Neural-network predictions for materials that may not exist (not first-principles results).

We ran ML-r²SCAN+D4 on the (0001) facet of rhombohedral Zn2Bi4TeSe7 [R-3m, No. 166] and found that its surface energy is 0.11 J/m2.
We ran ML-r²SCAN on rhombohedral Na8PtO6 [R-3, No. 148] (at a temperature of 300 K) and found that its isotopically pure lattice thermal conductivity is 3.5 W/(m K).
We ran ML-r²SCAN+rVV10 with HSE06 band edges on Ti(0001) on Si2N2O(110) (sinoite structure) and found that its electron barrier is 3.30 eV.
When NdAlO3(11-20) (R-3c) on a BN(0001) (P6_3/mmc) substrate is calculated with ML-r²SCAN+rVV10 with HSE06 band edges (remark: 4f levels left out), the valence offset (film less substrate) is -1.15 eV.
When orthorhombic InGaNp2S8 [P222, No. 16] is calculated with ML-r²SCAN+rVV10 (remark: without LO-TO splitting), the highest zone-center phonon is 402 cm-1.
When non-crystalline Fe87B8Co5 is calculated with ML-r²SCAN (remark: a learned potential made the glass; the modulus is about 15% above a fully relaxed glass's), the Young's modulus is 153 GPa.
We ran ML-r²SCAN on TaAuTeO6 [C2/c] and found that its electron effective mass is 0.73 m_e.
We ran ML-r²SCAN+rVV10 on amorphous Al61Y24Zr15 oxynitride with 24% N (remark: a learned potential made the glass) and found that its formation energy is -2.93 eV/atom.